Cd2GdWO6 (space group P21/c) was studied in ML-r2SCAN+U, where its Debye characteristic temperature from the first moment of the phonon spectrum equals 565 K. Within ML-r2SCAN+rVV10, Au1 K3 Sn3 Te8 (space group P2₁, monoclinic) is found to have an electron effective mass along c of 0.53 mₑ.